formula	space group	case	functional	remark	result
SmRh2P2	P4/nmm	-	ML-r2SCAN	-	bulk elastic modulus 171 GPa
SrPt4P6	R-3, no. 148	(2-1-13) surface	ML-r2SCAN	-	ionization energy 4.6 eV
Pd7Ga2O10	C2/m, no. 12	-	ML-r2SCAN	-	plasma frequency ω_p 1.0 eV
melt-quenched amorphous Si0.7Ba0.21La0.09O0.819N0.618	-	-	ML-r2SCAN+rVV10	a learned potential made the glass	density ρ 3.9 g/cc